| Crystal | Symmetry | Theory | Electron effective mass [mₑ] |
|---|---|---|---|
| YGa4AgGeO10 | I-4 | ML-r2SCAN meta-GGA | 0.4 |